triclinic Pb15H15N5O4 (space group P-1) / ML-r2SCAN+rVV10 shifted to the HSE06 gap / Δn(λ → ∞): 0.118
rhombohedral LaGaH6 (space group R-3m) / ML-r2SCAN shifted to the HSE06 gap / Δn(λ → ∞): 0.044
orthorhombic Li2MgTiO4 (space group Pmn21) / ML-r2SCAN shifted to the HSE06 gap / Δn(λ → ∞): 0.035
Cs2K3AsPtSe5 (space group Cm) / ML-r2SCAN+rVV10 shifted to the HSE06 gap / Δn(λ → ∞): 0.34
orthorhombic In6As2Se5S (space group Pmm2) / ML-r2SCAN+rVV10 shifted to the HSE06 gap / Δn(λ → ∞): 0.034
monoclinic LiAsO2 (space group P21/c) / ML-r2SCAN+rVV10 shifted to the HSE06 gap / Δn(λ → ∞): 0.103
rhombohedral KTl2BiBr6 (space group R3) / ML-r2SCAN shifted to the HSE06 gap+SOC / Δn(λ → ∞): 0.0215
triclinic C11H12Cl2O9 (space group P-1) / ML-r2SCAN+rVV10 shifted to the HSE06 gap / Δn(λ → ∞): 0.267
monoclinic Ca2EuPaS6 (space group P21/c) / ML-r2SCAN+rVV10 shifted to the HSE06 gap / Δn(λ → ∞): 0.118
orthorhombic Ba5Te4S (space group Immm) / ML-r2SCAN+rVV10 shifted to the HSE06 gap / Δn(λ → ∞): 0.0033
monoclinic CaNpN3 (space group C2/m) / ML-r2SCAN shifted to the HSE06 gap / Δn(λ → ∞): 0.73
tetragonal Rb3MnCl7 (space group P4/mbm) / ML-r2SCAN+U+rVV10 shifted to the HSE06 gap / Δn(λ → ∞): 0.0235
monoclinic Ba2PaP3 (space group C2/m) / ML-r2SCAN+rVV10 shifted to the HSE06 gap / Δn(λ → ∞): 0.111
orthorhombic Na2BiAcF8 (space group Pmmm) / ML-r2SCAN shifted to the HSE06 gap / Δn(λ → ∞): 0.0163
monoclinic Ti3Cu10Ni2Pd5Br40 (space group P21) / ML-r2SCAN+U+rVV10 shifted to the HSE06 gap / Δn(λ → ∞): 0.247
monoclinic Rb3NaLaY3Ta2O13 (space group Pc) / ML-r2SCAN shifted to the HSE06 gap / Δn(λ → ∞): 0.028
C12H13BrO2 (space group C2) / ML-r2SCAN+rVV10 shifted to the HSE06 gap / Δn(λ → ∞): 0.188
hexagonal RaF2 (space group P-62m) / ML-r2SCAN shifted to the HSE06 gap / Δn(λ → ∞): 0.0047
monoclinic C3H3CsN2O3Se (space group P21/c) / ML-r2SCAN+rVV10 shifted to the HSE06 gap / Δn(λ → ∞): 0.169
orthorhombic Cs2Be3S4 (space group Ibam) / ML-r2SCAN+rVV10 shifted to the HSE06 gap / Δn(λ → ∞): 0.040
B11H12ClN3S2 (space group P-1) / ML-r2SCAN+rVV10 shifted to the HSE06 gap / Δn(λ → ∞): 0.163
Gd2AlCrO6 (space group R3) / ML-r2SCAN+U shifted to the HSE06 gap / Δn(λ → ∞): 0.035
trigonal LiSrScBr6 (space group P-31c) / ML-r2SCAN+rVV10 shifted to the HSE06 gap / Δn(λ → ∞): 0.0079
Eu(AlH4)2 (space group Fddd) / ML-r2SCAN shifted to the HSE06 gap / Δn(λ → ∞): 0.058